Within ML-HSE06 with spin–orbit coupling, AlGaAs (Al fraction 0.9375)/ZnCdS (Zn fraction 0.375), coherently strained to (001)-oriented AlAs$_{0.5625}$P$_{0.4375}$ (remark: this method failed a lab check) is found to have a hole barrier from the first layer into the second layer of 1.11 eV.
Within ML-HSE06 with spin–orbit coupling, In0.625Ga0.375As0.6875P0.3125/Zn0.375Cd0.625S on Ge(110) (remark: this method failed a lab check) is found to have a hole barrier from the first layer into the second layer of 1.55 eV.
Within ML-HSE06 with spin–orbit coupling, InAs/InGaSb (In fraction 0.0625), coherently strained to (001)-oriented InP (remark: this method failed a lab check) is found to have a hole barrier from the first layer into the second layer of -0.73 eV.
Within ML-HSE06 with spin–orbit coupling, Al0.625Ga0.375P/Al0.1875Ga0.8125P on GaAs(001) (remark: this method failed a lab check) is found to have a hole barrier from the first layer into the second layer of -0.27 eV.
SiGe (Ge fraction 0.0625)/SiGe (Ge fraction 0.3125), coherently strained to (001)-oriented Si$_{0.71875}$Ge$_{0.28125}$ was studied in ML-HSE06 with spin–orbit coupling (remark: this method failed a lab check), where its hole barrier from the first layer into the second layer equals -0.16 eV.
Within ML-HSE06 with spin–orbit coupling, InGaN (In fraction 0.375)/InAlN (In fraction 0.0625), coherently strained to (0001)-oriented AlN (remark: this method failed a lab check) is found to have a hole barrier from the first layer into the second layer of 1.15 eV.
CdSeTe (Te fraction 0.6875)/Hg$_{0.125}$Zn$_{0.375}$Cd$_{0.5}$Te, coherently strained to (001)-oriented CdTe was studied in ML-HSE06 with spin–orbit coupling (remark: this method failed a lab check), where its hole barrier from the first layer into the second layer equals -0.21 eV.
In0.75Al0.25P0.9375Sb0.0625/AlAs0.5Sb0.5 on InP(110) was studied in ML-HSE06 with spin–orbit coupling (remark: this method failed a lab check), where its hole barrier from the first layer into the second layer equals -0.35 eV.